Machine-learning estimates, not calculations

Calculations on K at an interstitial site next to a Cu substitutional on Si in quartz (SiO2) [P3221] with ML-predicted hybrid DFT (HSE06) yield a pairing energy for Cu_{Si}⁻² + K_{i}⁺¹ ⇌ (Cu_{Si}-K_{i})⁻¹ (energy released on pairing) of 3 eV.
With ML-hybrid DFT (HSE06), we obtain for a W substitutional on Ti next to a Mg substitutional on Sr in tetragonal TiSrO3 [I4/mcm] a pairing energy for Mg_{Sr}⁰ + W_{Ti}⁺¹ ⇌ (Mg_{Sr}-W_{Ti})⁺¹ (energy released on pairing) of -0.03 eV.
With surrogate hybrid DFT (HSE06), we obtain for a Te substitutional on N next to a Mg substitutional on Si in Si2N2O [Cmc21] a pairing energy for Mg_{Si}⁺¹ + Te_{N}⁺¹ ⇌ (Mg_{Si}-Te_{N})⁺² (energy released on pairing) of 3.34 eV.
Calculations on Li at an interstitial site next to a Ga substitutional on Si in 4H-SiC [P63mc] with surrogate hybrid DFT (HSE06) yield a pairing energy for EF at the CBM (energy released on pairing) of 0.7 eV.
Calculations on F on O's site next to Re on La's site in hexagonal La2O3 [P-3m1] with ML-estimated hybrid DFT (HSE06) yield a pairing energy for F_{O}⁺¹ + Re_{La}⁺¹ ⇌ (F_{O}-Re_{La})⁺² (energy released on pairing) of 0.07 eV.
Calculations on Ni at an interstitial site next to an Al substitutional on Hf in HfO2 [Pca21] with surrogate hybrid DFT (HSE06) yield a pairing energy for EF at midgap (energy released on pairing) of 1.05 eV.
Calculations on Ni at an interstitial site next to a Cd substitutional on Ga in CuAu-type GaInAs2 (long-range-ordered alloy) with estimated hybrid DFT (HSE06) yield a pairing energy for EF at the VBM (energy released on pairing) of 0.76 eV.
Calculations on Mg on Zr's site next to Nb on Zr's site in monoclinic ZrO2 [P21/c] with estimated hybrid DFT (HSE06) yield a pairing energy for Mg_{Zr}⁺¹ + Nb_{Zr}⁺¹ ⇌ (Mg_{Zr}-Nb_{Zr})⁺² (energy released on pairing) of 0.03 eV.
Calculations on Sr on Sn's site next to interstitial Cr in alpha-SnO [P4/nmm] with ML-predicted hybrid DFT (HSE06) yield a pairing energy for Sr_{Sn}⁰ + Cr_{i}⁺³ ⇌ (Sr_{Sn}-Cr_{i})⁺³ (energy released on pairing) of 0.1 eV.
Calculations on a missing Mo atom next to a Li substitutional on Mo in molybdenite (MoS2) [P63/mmc] with ML-predicted hybrid DFT (HSE06) yield a pairing energy for Li_{Mo}⁻² + V_{Mo}⁻¹ ⇌ (Li_{Mo}-V_{Mo})⁻³ (energy released on pairing) of 1.18 eV.
Calculations on Lu on In's site next to Mo on In's site in bixbyite In2O3 [Ia-3] with surrogate hybrid DFT (HSE06) yield a pairing energy for Fermi level at the host's own trapped hole's level (energy released on pairing) of 0.09 eV.
With ML-predicted hybrid DFT (HSE06), we obtain for K at an interstitial site next to substitutional Sn in Ge a pairing energy for neutral pair from neutral constituents (energy released on pairing) of 0.06 eV.
Calculations on H at an interstitial site next to a Li substitutional on Si in β-Si3N4 with estimated hybrid DFT (HSE06) yield a pairing energy for Li_{Si}⁻³ + H_{i}⁻¹ ⇌ (Li_{Si}-H_{i})⁻⁴ (energy released on pairing) of -1.09 eV.
Calculations on a Mo substitutional on Ge next to a K substitutional on Ge in rutile GeO2 with surrogate hybrid DFT (HSE06) yield a pairing energy for K_{Ge}⁰ + Mo_{Ge}⁺² ⇌ (K_{Ge}-Mo_{Ge})⁺² (energy released on pairing) of 0.77 eV.
Calculations on a Si substitutional on Ga next to a Sc substitutional on Ga in GaAs with ML-estimated hybrid DFT (HSE06) yield a pairing energy for EF at the VBM (energy released on pairing) of 0.03 eV.
With surrogate hybrid DFT (HSE06), we obtain for Na on Ga's site next to interstitial Cu in wurtzite GaN [P63mc] a pairing energy for Na_{Ga}⁻¹ + Cu_{i}⁺¹ ⇌ (Na_{Ga}-Cu_{i})⁰ (energy released on pairing) of 2.29 eV.
With estimated hybrid DFT (HSE06), we obtain for Co at an interstitial site next to C at an interstitial site in ZnTe a pairing energy for EF at the VBM (energy released on pairing) of -0.03 eV.
With ML-estimated hybrid DFT (HSE06), we obtain for a Ta substitutional on Sc next to a Re substitutional on Sc in cubic Sc2O3 a pairing energy for Re_{Sc}⁰ + Ta_{Sc}⁺² ⇌ (Re_{Sc}-Ta_{Sc})⁺² (energy released on pairing) of 0.41 eV.
With ML-hybrid DFT (HSE06), we obtain for Cu at an interstitial site next to Cr at an interstitial site in InP a pairing energy for Cr_{i}⁺¹ + Cu_{i}⁺¹ ⇌ (Cr_{i}-Cu_{i})⁺² (energy released on pairing) of -0.05 eV.
With estimated hybrid DFT (HSE06), we obtain for a Mg substitutional on B next to a Cu substitutional on B in cubic BAs [F-43m] a pairing energy for EF at midgap (energy released on pairing) of -0.21 eV.
With estimated hybrid DFT (HSE06), we obtain for Cu at an interstitial site next to substitutional Au in Si a pairing energy for Au_{Si}⁻¹ + Cu_{i}⁰ ⇌ (Au_{Si}-Cu_{i})⁻¹ (energy released on pairing) of 1.16 eV.
Calculations on a Sc substitutional on Ga next to a N substitutional on O in β-Ga2O3 with estimated hybrid DFT (HSE06) yield a pairing energy for N_{O}⁺² + Sc_{Ga}⁰ ⇌ (N_{O}-Sc_{Ga})⁺² (energy released on pairing) of -0.47 eV.
With surrogate hybrid DFT (HSE06), we obtain for a K substitutional on Zn next to a B substitutional on Zn in cubic ZnS a pairing energy for B_{Zn}⁺¹ + K_{Zn}⁻¹ ⇌ (B_{Zn}-K_{Zn})⁰ (energy released on pairing) of 0.94 eV.
With ML-estimated hybrid DFT (HSE06), we obtain for a missing B atom next to a Cu substitutional on B in BN [F-43m] a pairing energy for Cu_{B}⁰ + V_{B}⁰ ⇌ (Cu_{B}-V_{B})⁰ (energy released on pairing) of 1.85 eV.